Surrogate-model predictions

crystal	theory	separation work [J/m2]
film of bct In(001) on orthorhombic PtSi(100)	surrogate r2SCAN+rVV10	2.09